Surrogate-model predictions

According to ML-estimated r2SCAN+rVV10, bcc Na (110) on top of rhombohedral InSe (0001) (remark: this method failed a lab check: work of separation) has a work of separation of 0.6 J m⁻².